Wherever a method is named below, the value is a machine-learned estimate of what it would give, not a calculation or measurement. Some random noise has been added.

In the ML-predicted r²SCAN description of a layer of W(110) on a substrate of Mo-terminated Mo₂B(001) (CuAl2 structure) with an amount of S equivalent to 0.44 ML sandwiched between them (remark: not checked against measurements), the separation energy per unit area (after relaxation, impurity kept on the side that minimizes the energy) is 1.60 J/m^2.
With exchange and correlation described by ML-predicted HSE06, the binding energy Eb (neutral pair from neutral constituents, > 0 is attractive) for the Cr_{Si}–Nbᵢ complex in zinc-blende SiGe (an ordered alloy) is 2.6 eV.
If you need the complex binding energy (positive means attraction) for neutral defects for Co incorporated on the Ga sublattice paired with Fe incorporated on the Ga sublattice in GaAs, ML-predicted HSE06 gives 0.59 eV.
ML-predicted HSE06 stepwise interstitial binding energy for the vacancy-dopant cluster P3V in silicon after capturing an extra Co atom between lattice sites (remark: all defects neutral): 3.8 eV.
[ML-predicted HSE06] The association energy (positive = bound) for neutral pair from neutral constituents for silver in an interstitial position adjacent to bromine replacing nitrogen in hexagonal BN is about 1.9 eV.
